Wherever a method is named below, the value is a machine-learned estimate of what it would give, not a calculation or measurement. Some random noise has been added.

This section concerns the MgN2V cluster in germanium (Ge), whose total association energy (energy released when the vacancy and all dopants come together, all species neutral) in ML-hybrid DFT (HSE06) is 4.7 eV.
Entry for a strontium–fluorine defect pair (Sr_{Ge}–F_{i}) in zinc-blende SiGe (ordered alloy): ML-hybrid DFT (HSE06) pair binding energy for neutral defects (energy cost of separating the pair) = about 2.40 eV.
The ML-hybrid DFT (HSE06) functional places the pair binding energy (energy cost of separating the pair) for neutral pair from neutral constituents for a zinc–tantalum defect pair (ZnSi–TaSi) in diamond cubic Si (Fd-3m) at 1.8 eV.
Using ML-hybrid DFT (HSE06), we find that the pairing energy (neutral defects, > 0 is attractive) for Al on Si's site next to interstitial Cl in diamond cubic Si (Fd-3m) is about 1.19 eV.
The value we adopt for the ML-hybrid DFT (HSE06) binding energy (positive if they attract) (between neutral defects) of Cu on Ge's site next to interstitial F in diamond-cubic Ge (Fd-3m) is 1.1 eV.
The ML-hybrid DFT (HSE06) result for the association energy (neutral defects, positive if bound) of gold at the silicon position neighboring scandium at the germanium position in zinc-blende Si0.5Ge0.5 (chemically ordered alloy) is 1.80 eV.
The ML-hybrid DFT (HSE06) result for the E_bind for neutral defects (positive = bound) of Nb_{i}-Be_{Ge} in zinc-blende Si0.5Ge0.5 (an ordered alloy) is about 2.3 eV.
For a system consisting of the Nb–Cu complex (Nb(Si)–Cu(i)) in zinc-blende SiGe (ordered alloy), the ML-hybrid DFT (HSE06) Eb for neutral pair from neutral constituents (> 0 is attractive) is 2.4 eV.
Property: total complex binding energy (summed formation energies of the neutral constituents minus that of the neutral cluster); system: the vacancy-dopant cluster SiTeV in diamond-cubic Ge; ML-hybrid DFT (HSE06) value: about 2.18 eV.
For the BiV complex in diamond cubic Si (Fd-3m) after capturing interstitial hydrogen, the trap binding energy (last interstitial only, all species neutral, positive if trapped) at the ML-hybrid DFT (HSE06) level of theory is 2.1 eV.
Method: ML-hybrid DFT (HSE06); property: binding energy for neutral defects (positive means attraction); structure: Pd on Si's site next to interstitial Mo in diamond cubic Si (Fd-3m); value: 2.02 eV.
The ML-hybrid DFT (HSE06) value of the attachment energy (one extra neutral interstitial joining a neutral cluster, positive if bound) for interstitial chlorine attached to a cluster of three Zn substituted next to a vacancy in α-Ge is 4.9 eV.
If you need the association energy for neutral defects (isolated defects minus complex) for the W_Si–Ta_i center in zincblende SiGe (an ordered alloy), ML-hybrid DFT (HSE06) gives 2.2 eV.
Modelling a palladium–beryllium defect pair (PdGe–BeSi) in zinc-blende Si0.5Ge0.5 (#216, atomically ordered alloy) with ML-hybrid DFT (HSE06), one finds that the pair binding energy (positive = bound) for neutral pair from neutral constituents is about 0.3 eV.
Modelling B on Si's site next to C on Si's site in zinc-blende SiGe (F-43m, an ordered alloy) with ML-hybrid DFT (HSE06), one finds that the pairing energy (positive if bound) for neutral defects is about -0.1 eV.
